Estimated by a model fitted to DFT

monoclinic HfO2, substitutional Nb on the Hf site with a single Cu interstitial as its nearest neighbour
functional: ML-predicted HSE06
remark: shallow levels aren't counted
+1/0 level relative to the VBM: 4.09 eV

α-Al2O3, nearest-neighbour configuration of Li on the Al sublattice and a single N atom replacing O
functional: ML-estimated HSE06
remark: shallow levels aren't counted
+1/0 level, VBM-referenced: 2.13 eV